Estimated by a model fitted to DFT

Formula & System & Method & Binding energy, neutral complex from neutral partners [eV] \\
\hline
monoclinic HfO2 & N atom at an interstitial site beside Lu on the Hf site & ML-predicted HSE06 & 2.58 \\